Machine-learning estimates, not calculations

P6/mmm MgB2(0001) on F-43m GaSb(110) by ML-estimated r2SCAN+rVV10 (remark: this method failed a lab check: work of separation) => interface separation energy 1.83 J m⁻²
Cu₂SnTe₃(121) [Imm2]/Te₂SO₇(010) [Pmn2₁] interface by ML-estimated r2SCAN+rVV10 (remark: this method failed a lab check: work of separation) => interface separation energy 0.18 J m⁻²
Ir(100) [Fm3̄m]/Ge₂Sb₂Te₅(0001) [P3̄m1] interface by ML-estimated r2SCAN+rVV10 (remark: this method failed a lab check: work of separation) => interface separation energy 2.14 J m⁻²
YZn(110) [Pm3̄m]/YVO₄(110) [I4₁/amd] interface by ML-estimated r2SCAN+rVV10 (remark: this method failed a lab check: work of separation) => interface separation energy 1.5 J m⁻²
TiAl₃(112) [I4/mmm]/ScPd₃(111) [Pm3̄m] interface by ML-estimated r2SCAN+rVV10 => interface separation energy 3.77 J m⁻²
TiO₂(101) [P4₂/mnm]/B₆O(101̄1) [R3̄m] interface by ML-estimated r2SCAN+rVV10 => interface separation energy 3.44 J m⁻²
Cmcm Pd3Te2(010) on Fm-3m Li3Sb(110) by ML-estimated r2SCAN+rVV10 (remark: this method failed a lab check: work of separation) => interface separation energy 1.37 J m⁻²
LaCuO₃(011̄2) [R3̄c]/Mo₂GaC(0001) [P6₃/mmc] interface by ML-estimated r2SCAN+rVV10 => interface separation energy 5.88 J m⁻²
CoSn(0001) [P6/mmm]/YZn(111) [Pm3̄m] interface by ML-estimated r2SCAN+rVV10 => interface separation energy 3.48 J m⁻²
CoAl(110) [Pm3̄m]/CsCl(100) [Pm3̄m] interface by ML-estimated r2SCAN+rVV10 (remark: this method failed a lab check: work of separation) => interface separation energy 0.45 J m⁻²
Pd₂B(101) [Pnnm]/CuBr(110) [F4̄3m] interface by ML-estimated r2SCAN+rVV10 (remark: this method failed a lab check: work of separation) => interface separation energy 0.99 J m⁻²
TiC(100) [Fm3̄m]/MgSiAs₂(001) [I4̄2d] interface by ML-estimated r2SCAN+rVV10 (remark: this method failed a lab check: work of separation) => interface separation energy 1.31 J m⁻²
TiPtGe(100) [F4̄3m]/Sr₃Sn₂O₇(100) [Cmcm] interface by ML-estimated r2SCAN+rVV10 => interface separation energy 1.95 J m⁻²
TbAs(100) [Fm3̄m]/LaSF(001) [P4/nmm] interface by ML-estimated r2SCAN+rVV10 (remark: this method failed a lab check: work of separation) => interface separation energy 1.19 J m⁻²
SrSiO₃(101̄) [C2/c]/PbS(111) [Fm3̄m] interface by ML-estimated r2SCAN+rVV10 => interface separation energy 0.43 J m⁻²
Fe(110) [Im3̄m]/TaTe₄(100) [P4/mcc] interface by ML-estimated r2SCAN+rVV10 => interface separation energy 1.45 J m⁻²
Cu(111) [Fm3̄m]/AlPO₄(0001) [P3₁21] interface by ML-estimated r2SCAN+rVV10 (remark: this method failed a lab check: work of separation) => interface separation energy 1.08 J m⁻²
MgPd(110) [Pm3̄m]/TaSe₃(101̄) [P2₁/m] interface by ML-estimated r2SCAN+rVV10 => interface separation energy 0.8 J m⁻²
P21/c MoO2(010) on I4/mcm CoSn2(100) by ML-estimated r2SCAN+rVV10 => interface separation energy 0.78 J m⁻²
Ni₃Se₂(101̄1) [R32]/RbI(100) [Fm3̄m] interface by ML-estimated r2SCAN+rVV10 (remark: this method failed a lab check: work of separation) => interface separation energy 0.28 J m⁻²
Pm-3m TiTc(111) on Im-3m K(111) by ML-estimated r2SCAN+rVV10 => interface separation energy 1.21 J m⁻²
SiC(110) [F4̄3m]/Sc₂O₂S(0001) [P6₃/mmc] interface by ML-estimated r2SCAN+rVV10 => interface separation energy 2.28 J m⁻²
film of CuZn(110) on Ti-terminated Ti₅Si₃(0001) by ML-estimated r2SCAN+rVV10 (remark: this method has passed no lab check, and failed one on pairs that react) => work of interfacial separation per unit area 3.34 J m⁻²
Ima2 Ca2Al2O5(010) on R-3c GaF3(01-12) by ML-estimated r2SCAN+rVV10 => interface separation energy 1.79 J m⁻²
film of AgMg(110) on rock salt-type TaN(110) by ML-estimated r2SCAN+rVV10 (remark: this method has passed no lab check, and failed one on pairs that react) => work of interfacial separation per unit area 2.76 J m⁻²
film of Sr(111) on K-terminated KMgF₃(001) by ML-estimated r2SCAN+rVV10 (remark: this method failed a lab check: a work of adhesion's change between two substrates) => work of interfacial separation per unit area 0.27 J m⁻²
TaSi₂(0001) [P6₄22]/Pt₃Te₄(0001) [R3̄m] interface by ML-estimated r2SCAN+rVV10 => interface separation energy 1.32 J m⁻²
film of Rh(001) on Mo₂N(101) by ML-estimated r2SCAN+rVV10 (remark: this method has passed no lab check, and failed one on pairs that react) => work of interfacial separation per unit area 4.39 J m⁻²
LiZnP(110) [F4̄3m]/HoN(100) [Fm3̄m] interface by ML-estimated r2SCAN+rVV10 => interface separation energy 0.88 J m⁻²
film of Sc(0001) on RuB₂(110) by ML-estimated r2SCAN+rVV10 (remark: this method has passed no lab check, and failed one on pairs that react) => work of interfacial separation per unit area 4.77 J m⁻²
TiRu(100) [Pm3̄m]/HfO₂(001) [P4₂/nmc] interface by ML-estimated r2SCAN+rVV10 (remark: this method failed a lab check: work of separation) => interface separation energy 2.42 J m⁻²
Co(111) [Fm3̄m]/BaF₂(111) [Fm3̄m] interface by ML-estimated r2SCAN+rVV10 (remark: this method failed a lab check: work of separation) => interface separation energy 0.53 J m⁻²